Approximate values: calculated results with some random noise added.

Property: pairing energy ((O_N–v_Si)^+1 from O_N^+1 + v_Si^0, positive means attraction); system: a complex of an oxygen antisite on the nitrogen site and a missing silicon atom in sinoite (Si2N2O) (remark: O_N–v_Si can rearrange into a lower defect; v_Si can rearrange into a lower defect); approximate PBE0 value: about 1.9 eV.
The table lists the approximate DFT (r2SCAN) pairing energy ((v_Si–H_i)^+1 from v_Si^0 + H_i^+1, positive means attraction) for a vacancy of Si next to interstitial H in ZrSiO4 (I41/amd) (remark: the host may rearrange around v_Si–H_i(+1); v_Si(0) can rearrange into a lower defect; the host may rearrange around v_Si(0); v_Si can rearrange into a lower defect) as about 2.0 eV.
The approximate hybrid DFT (HSE06) result for the pairing energy ((N_O–Ti_Ga)^+2 from N_O^+1 + Ti_Ga^+1, positive means attraction) of N on O's site next to Ti on Ga's site in beta-Ga2O3 (C2/m) is about -0.07 eV.
Approximate hybrid DFT (HSE06) | a complex of gallium replacing indium and an oxygen self-interstitial in bixbyite In2O3 (Ia-3) | pairing energy ((Ga_In–O_i)^0 from Ga_In^0 + O_i^0, positive means attraction) | about 0.30 eV
The short answer is that the approximate hybrid DFT (HSE06) pairing energy (EF at the CBM, positive means attraction) for a complex of carbon replacing phosphorus and zinc replacing indium in zinc-blende InP is about -0.43 eV.
Modelling a complex of aluminum replacing silicon and a missing carbon atom in zinc-blende SiC with approximate hybrid DFT (HSE06), one finds that the pairing energy ((Al_Si–v_C)^+1 from Al_Si^-1 + v_C^+2, positive means attraction) is 1.7 eV.
[approximate DFT (r2SCAN)] The pairing energy ((Al_Si–H_i)^0 from Al_Si^-1 + H_i^+1, positive means attraction) for Al on Si's site next to interstitial H in 3C-SiC (F-43m) is 1.3 eV.
The approximate DFT (r2SCAN) functional places the pairing energy ((Zn_Ga–v_Ga)^-3 from Zn_Ga^-1 + v_Ga^-2, positive means attraction) for a complex of a zinc antisite on the gallium site and a missing gallium atom in indium gallium zinc oxide InGaZnO4 (P2/m, an ordered alloy) (remark: v_Ga(-2) can rearrange into a lower defect; v_Ga can rearrange into a lower defect) at about -0.41 eV.
This section concerns a complex of fluorine replacing nitrogen and manganese replacing gallium in wurtzite GaN, whose pairing energy ((F_N–Mn_Ga)^+2 from F_N^+2 + Mn_Ga^0, positive means attraction) in approximate hybrid DFT (HSE06) is about 0.30 eV.
